amorphous Y55Hf45 oxynitride with 46% N was studied in ML-r2SCAN+rVV10 (remark: a learned potential made the glass), where its formation energy equals -2.8 eV per atom.
Within ML-r2SCAN meta-GGA, the (001) surface of calcium hafnium sulfide (CaHf7S12) in Cmcm, orthorhombic is found to have a surface formation energy of 0.5 J/m2.
Within ML-HSE06 hybrid DFT, Ga4Pt7 in P-1 is found to have a predicted bandgap energy of 0.0 eV.
Within ML-r2SCAN meta-GGA, In3Fe4PdRh4 in I4mm is found to have a shear modulus G of 58 GPa.